ML-r²SCAN+rVV10 shifted to the HSE06 gap gives N12H13FSe4 in P2/m, monoclinic an estimated absorption onset relative to the band gap of 0.111 eV.
ML-r²SCAN+U shifted to the HSE06 gap gives Mn2Se3O12 in R-3, rhombohedral an estimated absorption onset relative to the band gap of 0.032 eV.
ML-r²SCAN+U shifted to the HSE06 gap predicts that MnSc4O8 in C2/m has an estimated absorption onset relative to the band gap of 0.294 eV.
ML-r²SCAN shifted to the HSE06 gap predicts that Eu7Br2F12 in P-6 has an estimated absorption onset relative to the band gap of 0.302 eV.
ML-r²SCAN+rVV10 shifted to the HSE06 gap gives Ba2PN in R-3m, rhombohedral an estimated absorption onset relative to the band gap of 0.189 eV.
ML-r²SCAN+rVV10 shifted to the HSE06 gap gives ordered Na0.625K0.375Cl in R-3m, rhombohedral an estimated absorption onset relative to the band gap of 0.017 eV.
ML-r²SCAN shifted to the HSE06 gap predicts that potassium lanthanum fluoride (KLaF4) in Pnma, orthorhombic has an estimated absorption onset relative to the band gap of 0.083 eV.
ML-r²SCAN shifted to the HSE06 gap predicts that MgZn4S5 in P3m1 has an estimated absorption onset relative to the band gap of 0.091 eV.
ML-r²SCAN+U shifted to the HSE06 gap gives Li2Na2KO4 in P21/c, monoclinic an estimated absorption onset relative to the band gap of 0.175 eV.
ML-r²SCAN shifted to the HSE06 gap predicts that Na4AgPPd3O9 in P222, orthorhombic has an estimated absorption onset relative to the band gap of 0.147 eV.
ML-r²SCAN+U shifted to the HSE06 gap predicts that RuAc2O5 in I4/m, tetragonal has an estimated absorption onset relative to the band gap of 0.068 eV.
ML-r²SCAN+U+rVV10 shifted to the HSE06 gap predicts that MnRbIBr2 in P21/m, monoclinic has an estimated absorption onset relative to the band gap of 0.118 eV.
ML-r²SCAN shifted to the HSE06 gap predicts that Ba3IrO6 in P21/c has an estimated absorption onset relative to the band gap of 0.289 eV.
ML-r²SCAN+rVV10 shifted to the HSE06 gap gives Se6H2CoBr2O4 in P21/c, monoclinic an estimated absorption onset relative to the band gap of 0.116 eV.
ML-r²SCAN+rVV10 shifted to the HSE06 gap gives Na2K2TeS in P4mm, tetragonal an estimated absorption onset relative to the band gap of 0.088 eV.
ML-r²SCAN shifted to the HSE06 gap gives Sc2Si2S7 in C2, monoclinic an estimated absorption onset relative to the band gap of 0.223 eV.